MnSiPbF8 — ML-estimated elastic constant C44: 20 GPa